Machine-learning estimates, not calculations

[ML-predicted HSE06] diamond cubic Si, interstitial Cr next to interstitial F: binding energy (positive if they attract) (Cr_i(+1) + F_i(+1) → Cr_i–F_i(+2)) = -0.07 eV
[ML-r2SCAN] C, interstitial Si in the +2 charge state, diamond-cubic: hopping barrier for long-range diffusion = 2.56 eV
[ML-HSE06] monoclinic ZrO2 in P21/c, extra Cl atom between lattice sites in the first coordination shell of interstitial F: binding energy (positive if they attract) (Cl_i(0) + F_i(-1) → Cl_i–F_i(-1)) = 0.37 eV
[surrogate HSE06] alpha-Al2O3 in R-3c, complex of one Ga atom in place of a host Al atom and Fe occupying one Al site at nearest-neighbour separation (remark: shallow levels aren't counted): transition level above valence band (+1/0) = 1.15 eV